In4Pd2CaBa (No. 38)
functional: ML-DFT (r2SCAN)
daylight through a 10 nm film: 26.9 %

Mg15Ga3Sn3As2Au2 (No. 65)
functional: ML-DFT (r2SCAN)
daylight through a 10 nm film: 20.5 %

CdAu2Th2 (No. 127)
functional: ML-DFT (r2SCAN)
daylight through a 10 nm film: 28.4 %

SrOInGa (No. 216)
functional: ML-DFT (r2SCAN)
daylight through a 10 nm film: 36.1 %

ordered LaMg0.75Zn0.25 (No. 123)
functional: ML-DFT (r2SCAN)
daylight through a 10 nm film: 25.8 %

Ce3Si2Ge4P6 (No. 164)
functional: ML-DFT (r2SCAN)
daylight through a 10 nm film: 28.4 %

Ca4Au3Zn (Pmm2)
functional: ML-DFT (r2SCAN)
daylight through a 10 nm film: 51.0 %

W6VCu5 (No. 71)
functional: ML-DFT (r2SCAN)
daylight through a 10 nm film: 17.5 %

YAl (Cmcm)
functional: ML-DFT (r2SCAN)
daylight through a 10 nm film: 34.1 %

Pt3Ag3Al2La3Ba9 (No. 99)
functional: ML-DFT (r2SCAN)
daylight through a 10 nm film: 43.4 %

Ag5Y6La2Ca3Li4 (No. 166)
functional: ML-DFT (r2SCAN)
daylight through a 10 nm film: 40.8 %

BNi2Ga3 (P6/mmm)
functional: ML-DFT (r2SCAN)
daylight through a 10 nm film: 25.8 %

InAu2Zr2 (No. 127)
functional: ML-DFT (r2SCAN)
daylight through a 10 nm film: 20.6 %

VCu6O8At (Fm-3m)
functional: ML-DFT (r2SCAN)
daylight through a 10 nm film: 52.5 %

Sr3Ca4 (No. 139)
functional: ML-DFT (r2SCAN)
daylight through a 10 nm film: 68.2 %

YAs3Au4 (No. 123)
functional: ML-DFT (r2SCAN)
daylight through a 10 nm film: 22.4 %

Y3NiSi3Sn2 (No. 189)
functional: ML-DFT (r2SCAN)
daylight through a 10 nm film: 22.6 %

AgSc3C (No. 127)
functional: ML-DFT (r2SCAN)
daylight through a 10 nm film: 29.8 %

Cu3Ag4Pt2 (No. 12)
functional: ML-DFT (r2SCAN)
daylight through a 10 nm film: 30.0 %

Ca3Pt4Zr2 (No. 12)
functional: ML-DFT (r2SCAN)
daylight through a 10 nm film: 35.9 %

Ba2AlSn4 (P21/m)
functional: ML-r2SCAN+rVV10
daylight through a 10 nm film: 22.7 %

PbCdDy (No. 189)
functional: ML-DFT (r2SCAN)
daylight through a 10 nm film: 17.3 %

V5B6Ir (No. 71)
functional: ML-DFT (r2SCAN)
daylight through a 10 nm film: 21.6 %

AlAu2Co2 (No. 65)
functional: ML-DFT (r2SCAN)
daylight through a 10 nm film: 25.5 %